Surrogate-model predictions

GaN (P63mc), interstitial W atom [+1], wurtzite | ML-HSE06 | migration barrier 1.31 eV
hexagonal La2O3, single Ti atom replacing La directly beside an interstitial C atom | estimated HSE06 | binding energy of the +5 complex 0.7 eV
α-Al2O3, iron replacing an aluminum atom beside silver at an aluminum site | ML-predicted HSE06 | energy gain upon Ag_Al(-2) + Fe_Al(0) → Ag_Al–Fe_Al(-2) 0.3 eV
GaAs, Br_int^+3, zinc-blende | ML-r2SCAN | migration barrier 1.53 eV
zinc-blende GaP, Be_Ga-Ge_Ga pair | estimated HSE06 | energy lowering upon pairing, Be_Ga(-1) + Ge_Ga(+1) → Be_Ga–Ge_Ga(0) 0.35 eV
polar orthorhombic HfO2, substitutional Ti on the Hf site in the first coordination shell of Cd substituting for Hf | ML-predicted HSE06 (remark: shallow levels aren't counted) | charge transition level (-3/-4) below the conduction band minimum 0.56 eV
InGaZnO4 (P2/m), Ta at a site normally held by Ga adjacent to the Fe_i defect, an ordered alloy | ML-HSE06 | pair binding energy at total charge +5 -1.63 eV
bixbyite In2O3 (Ia-3), S_O substitutional defect with one I atom in place of a host O atom as its nearest neighbour | ML-estimated HSE06 (remark: shallow levels aren't counted) | +7/+5 ionization level above the VBM 0.37 eV
low quartz (SiO2), P_Si-K_i pair | ML-predicted HSE06 (remark: shallow levels aren't counted) | E(+2/0) − E_VBM 4.36 eV
rhombohedral LaAlO3, complex of a single Cu atom replacing La and Sr occupying one La site at nearest-neighbour separation | ML-predicted HSE06 | neutral complex dissociation energy 0.61 eV
SiGe, ordered as zinc blende (the real alloy is random), interstitial Cu atom with P substituting for Si as its nearest neighbour | surrogate HSE06 (remark: shallow levels aren't counted) | (+2/0) level measured from the valence band maximum 0.56 eV
monoclinic ZrO2, Ca(Zr) diffusing via V(Zr), q = -6 | surrogate r2SCAN | kinetic barrier to long-range diffusion 2.5 eV
diamond cubic Si (Fd-3m), Se_Si-Cr_i complex | estimated HSE06 | binding energy for all-neutral constituents 0.98 eV
Y2O3 (Ia-3), P_Y–V_Y complex [-1], bixbyite | ML-estimated HSE06 | hopping barrier for long-range diffusion 3.03 eV
wurtzite ZnO, complex of calcium substituting for zinc and a titanium atom occupying a zinc site | estimated HSE06 | association energy for Ca_Zn(0) + Ti_Zn(+2) → Ca_Zn–Ti_Zn(+2) 0.16 eV
BeO (P63mc), P migration by the interstitial mechanism, wurtzite, charge -1 | estimated r2SCAN | hopping barrier for long-range diffusion 1.62 eV